Mg3 Ni1 Rh2 [Cmmm] was studied in ML-DFT (PBEsol), where its bulk elastic modulus equals 120 GPa.
The (010) surface of CaGeAs2 [Cmce] was studied in ML-r2SCAN meta-GGA, where its surface energy σ equals 0.50 J/m^2.
Within ML-r2SCAN meta-GGA, Si1 Sn4 [P3] is found to have a formation energy per atom of 0.07 eV atom⁻¹.
the junction between Ge$_{0.1875}$Si$_{0.8125}$ and AlSb$_{0.25}$P$_{0.75}$ (substrate: Si$_{0.25}$Ge$_{0.75}$(001)) was studied in ML-HSE06 with spin–orbit coupling (remark: this method failed a lab check), where its valence-band offset (Si$_{0.8125}$Ge$_{0.1875}$ minus AlP$_{0.75}$Sb$_{0.25}$) equals 0.27 eV.
melt-quenched amorphous Ta$_{0.54}$Ti$_{0.32}$La$_{0.14}$O$_{2.2}$ was studied in ML-r2SCAN meta-GGA (remark: a learned potential made the glass), where its low-frequency dielectric constant equals 22.7.
Within ML-r2SCAN meta-GGA, melt-quenched amorphous Ti$_{0.8}$Ta$_{0.2}$O$_{2.1}$ (remark: a learned potential made the glass) is found to have a low-frequency dielectric constant of 28.7.
Within ML-r2SCAN+rVV10, Ag2 Au1 Ge1 Se4 [I-42m] is found to have a ħω_p of 2.41 eV.
Within ML-r2SCAN meta-GGA, Ba1 Ni4 O1 Pt4 Rh6 [P3m1] is found to have a ħω_p of 3.71 eV.
Within ML-HSE06 with spin–orbit coupling, the junction between Al$_{0.3125}$In$_{0.6875}$P and Ga$_{0.625}$In$_{0.375}$As (substrate: GaAs(001)) (remark: this method failed a lab check) is found to have a conduction-band offset (In$_{0.375}$Ga$_{0.625}$As minus In$_{0.6875}$Al$_{0.3125}$P) of -0.62 eV.
Within ML-r2SCAN meta-GGA, Ga3Fe2B2Ir4C [Fdd2] is found to have a formation energy per atom of -0.20 eV atom⁻¹.
Mg on Al's site in ZnAl2S4 [Fd-3m] (in the growth that favours it most) was studied in ML-r2SCAN with HSE06 band edges (remark: further charges may be stable), where its formation energy (E$_F$ = E$_g$/2) equals 0.18 eV.
Cd1 Mg18 Sc3 [P6$_3$/mmc] was studied in ML-r2SCAN meta-GGA, where its bulk elastic modulus equals 43.0 GPa.
the Pd$_3$Zr/a-Al$_2$O$_3$ interface was studied in ML-r2SCAN meta-GGA (remark: a learned potential made the glass), where its work of separation with slabs frozen at the interface geometry equals 1.59 J/m^2.
BL HfZrSe$_4$ was studied in ML-r2SCAN+rVV10 (remark: this method failed a lab check), where its work of separation equals 0.285 J/m^2.
Within ML-r2SCAN meta-GGA, Mo3 Ta2 [P4/mmm] is found to have a ħω_p of 6.95 eV.
Within ML-r2SCAN+rVV10 with HSE06 band edges, monolayer arsenene on Mo(100) (remark: this method failed a lab check) is found to have a Schottky barrier height for electrons of 1.12 eV.
Be4 Ca6 Se7 Te2 [R3m] (300 K) was studied in ML-r2SCAN+rVV10, where its monoisotopic lattice thermal conductivity equals 4.3 W/m-K.
Within ML-HSE06 hybrid DFT, Al2 C3 N3 Zr8 [P-3m1] is found to have an estimated band gap of 0.00 eV.
Within ML-HSE06+D3, Mg2 S3 Sn1 [P2$_1$/c] is found to have an estimated band gap of 1.65 eV.
Within ML-r2SCAN+rVV10 with HSE06 band edges, ML MoTe$_2$ supported on CoSi$_2$ (110) (remark: this method failed a lab check) is found to have a Schottky barrier height for electrons of 0.57 eV.
Within ML-r2SCAN on a learned potential's paths, vacancy-mediated La self-diffusion in C5 La3 Lu1 [P-1] (path: the easiest) is found to have a migration barrier E$_m$ of 1.21 eV.
Within ML-HSE06 hybrid DFT, amorphous Al63Si31Y6 oxynitride with 10% N (remark: a learned potential made the glass) is found to have an estimated E$_g$ (with band tails) of 4.74 eV.
Within ML-r2SCAN, without spin-orbit coupling, averaged at 300 K, over all directions, Ni1 Sb1 Tm1 [F-43m] is found to have an avg. m$_h$* of 0.301 m₀.
Within ML-r2SCAN+rVV10, melt-quenched amorphous As$_{30}$Se$_{44}$Te$_{26}$ (remark: a learned potential made the glass) is found to have a ρ of 4.84 g/cm³.